cubic intermetallic NiCuSn (F-43m) | ML-r2SCAN | reflectivity at the bottom of the spectral dip: 41.5 %
MgZr2Cu6 (P6/mmm) | ML-r2SCAN | reflectivity at the bottom of the spectral dip: 50.0 %
orthorhombic Mg5B (magnesium boride) (Cmmm) | ML-r2SCAN | reflectivity at the bottom of the spectral dip: 76.7 %
tetragonal Sn2NiInTa2O2 (P4/mmm) | ML-r2SCAN | reflectivity at the bottom of the spectral dip: 48.2 %
cubic intermetallic Mn2NbAg (Fm-3m) | ML-r2SCAN | reflectivity at the bottom of the spectral dip: 47.6 %
rhombohedral intermetallic Ca2IrAl (R3m) | ML-r2SCAN+rVV10 | reflectivity at the bottom of the spectral dip: 42.8 %
tetragonal intermetallic MgPtAgAu (P4/nmm) | ML-r2SCAN | reflectivity at the bottom of the spectral dip: 50.4 %
orthorhombic intermetallic CaIrGaAl3 (Pmma) | ML-r2SCAN | reflectivity at the bottom of the spectral dip: 48.5 %
Hf3Cu4As4 (Immm) | ML-r2SCAN | reflectivity at the bottom of the spectral dip: 43.0 %
cubic PtCu6SbS8 (F-43m) | ML-r2SCAN | reflectivity at the bottom of the spectral dip: 23.0 %
K3Zn2 (P4mm) | ML-r2SCAN+rVV10 | reflectivity at the bottom of the spectral dip: 35.8 %
rhombohedral intermetallic Y2PtZn16 (R3m) | ML-r2SCAN | reflectivity at the bottom of the spectral dip: 53.9 %
cubic intermetallic Hf2IrRh (Fm-3m) | ML-r2SCAN | reflectivity at the bottom of the spectral dip: 26.8 %
LaZnCuIn (P-6m2) | ML-r2SCAN | reflectivity at the bottom of the spectral dip: 47.9 %
orthorhombic intermetallic AgZn2Al (Pmmm) | ML-r2SCAN | reflectivity at the bottom of the spectral dip: 73.2 %
rhombohedral Fe4V2As2C3O3 (R-3m) | ML-r2SCAN | reflectivity at the bottom of the spectral dip: 41.0 %
VCa2Ir9 (P4/mmm) | ML-r2SCAN | reflectivity at the bottom of the spectral dip: 64.2 %
orthorhombic Al3Ti4Y2SiN4 (Pnnm) | ML-r2SCAN | reflectivity at the bottom of the spectral dip: 44.0 %
tetragonal intermetallic TiNiPt6 (P4/mmm) | ML-r2SCAN | reflectivity at the bottom of the spectral dip: 62.8 %
MgZr4Ga2AgRh2 (Pc) | ML-r2SCAN | reflectivity at the bottom of the spectral dip: 48.8 %
tetragonal intermetallic Y2Pd9Pt (P4/mmm) | ML-r2SCAN | reflectivity at the bottom of the spectral dip: 46.2 %
cubic intermetallic Ru13Ir14 (Fm-3m) | ML-r2SCAN | reflectivity at the bottom of the spectral dip: 72.3 %
cubic intermetallic InNiPdAl (F-43m) | ML-r2SCAN | reflectivity at the bottom of the spectral dip: 33.8 %
V9In10Ag3Ge6Au5 (Cm) | ML-r2SCAN | reflectivity at the bottom of the spectral dip: 50.5 %
cubic intermetallic Mg2AgSn (Fm-3m) | ML-r2SCAN | reflectivity at the bottom of the spectral dip: 65.7 %
tetragonal intermetallic YAuAl5 (P4/mmm) | ML-r2SCAN | reflectivity at the bottom of the spectral dip: 52.8 %
SrPt3Ga4 (P4/mmm) | ML-r2SCAN | reflectivity at the bottom of the spectral dip: 46.5 %
hexagonal AuTa4C2As (P-6m2) | ML-r2SCAN | reflectivity at the bottom of the spectral dip: 44.9 %
orthorhombic Ti2TePdPt2 (Cmcm) | ML-r2SCAN | reflectivity at the bottom of the spectral dip: 48.1 %
monoclinic Y5NbN6 (yttrium niobium nitride) (C2/m) | ML-r2SCAN | reflectivity at the bottom of the spectral dip: 6.0 %
tetragonal O4GeBi2Sb (I4/mmm) | ML-r2SCAN+rVV10 | reflectivity at the bottom of the spectral dip: 28.3 %
cubic NbCoOAl (F-43m) | ML-r2SCAN | reflectivity at the bottom of the spectral dip: 46.7 %